| Crystal | Space group | Case | Theory | Remark | Result |
|---|---|---|---|---|---|
| palladium containing dissolved scandium at 500 kelvin | - | - | ML-r2SCAN | - | grain boundary segregation free energy -0.1 eV |
| La0.5Bi0.5Sc0.5In0.5O3/CaZr0.75Hf0.25O3 heterojunction on Y0.5Bi0.5ScO3(001) | - | - | an ML model of a dielectric-dependent hybrid+SOC | this method failed a lab check | conduction band offset of CaZr0.75Hf0.25O3 with respect to La0.5Bi0.5Sc0.5In0.5O3 1.1 eV |
| GdGaMgCl4 | P312, trigonal | - | ML-HSE06 | - | predicted band-gap energy 3.3 eV |
| Ta4TlSb11O32(10-1) slab | P1, triclinic | from the bulk band edges | ML-r2SCAN | - | ionization energy 6.1 eV |
| melt-quenched amorphous iron-boron-carbon (76 at.% Fe, 19 at.% B and 5 at.% C) | - | - | ML-r2SCAN | a learned potential made the glass | formation energy E_f 0.1 eV/atom |
| orthorhombic Ru5Si3(100) deposited on rhombohedral Sb2Te3(0001) | - | - | ML-r2SCAN+rVV10 with HSE06 band edges | this method failed a lab check | n-type Schottky barrier height -0.1 eV |
| glassy Al19Sn12Si5.5O63.5 | - | - | ML-r2SCAN with HSE06's shift | a learned potential made the glass; this method failed a lab check | predicted optical band gap Eg from the Tauc plot 3.7 eV |
| CaEr2Pb2O6 | I4/mmm | - | ML-r2SCAN | - | E_form -2.7 eV/atom |